Machine-learned estimates follow: all values approximate what the named method would give, and none is a calculation or measurement. Some random noise has been added.

Using ML-estimated HSE06, we find that the stepwise interstitial binding energy for a single Bi2V defect in silicon with interstitial Pd attached (remark: all defects neutral) is 2.1 eV.
At the ML-estimated r2SCAN level, the segregation energy (negative when the best interface site is more stable than a site inside the semiconductor) for interstitial Cr where amorphous Ga2O3 meets Si(001) (remark: an idealized interface; a learned potential made the glass) is about -0.17 eV.
The ML-estimated r2SCAN data give the segregation energy for one Sc atom in an interstitial position at the interface of TiC on Si(111) (remark: an idealized interface) as -2.06 eV.
Checked the ML-estimated HSE06 defect binding energy (pair and separate parts all uncharged, positive means bound) for O at an interstitial site and the Bi-on-O substitution on neighbouring sites in Ga2O3 (C2/m) and got 2.63 eV.
The best-site segregation energy (interface minus semiconductor interior) for the HfGa3 (relaxed from COD 1522705)/Si(110) heterointerface hosting the S interstitial (remark: an idealized interface), according to ML-estimated r2SCAN, is about -3.2 eV.
This section concerns Bi substituting for Si at an interface site in the WSi2/SiGe(110) stack (remark: an idealized interface), whose segregation energy (minimum dopant energy over interface sites minus its energy within the semiconductor) in ML-estimated r2SCAN is -0.9 eV.
The ML-estimated r2SCAN value of the interface segregation energy for the amorphous Mg0.8Al0.2O1.1/Si(001) interface with Nb at an interstitial site (remark: an idealized interface; a learned potential made the glass) is 1.4 eV.
Question: For a defect pair in θ-Al2O3 with vanadium on the Al sublattice next to In on the Al sublattice, what is the neutral complex binding energy in ML-estimated HSE06? Answer: 1.2 eV.
